ML-r²SCAN+rVV10 predicts that tetragonal TlSn₂Br₅ (I4/mcm) has a predicted direct band gap of 2.70 eV.